formula & space group & case & functional & remark & result \\
\hline
tungsten diphosphide (021)/titanium dioxide (100) (P4$_{2}$/mnm) & - & - & ML-r2SCAN+rVV10 with HSE06 band edges & this method failed a lab check & electron barrier 0.47 eV \\
Ir$_{3}$Sn$_{4}$CrLi$_{4}$S$_{16}$ & P3 & - & ML-DFT-r2SCAN & - & bulk modulus 64 GPa \\
Fe-Ni-Sr compound Fe$_{3}$NiSr$_{8}$ & P2/m & (001) surface plane & an ML model of the study of adsorption in HSE06 (starting from r2SCAN's structures) & - & adsorption energy of OH by HSE06 -2.04 eV \\
Y-Sn compound Y$_{5}$Sn$_{4}$ & Cmce & - & ML-DFT-r2SCAN & - & phonon-limited resistivity at 300 K 64 μΩ cm \\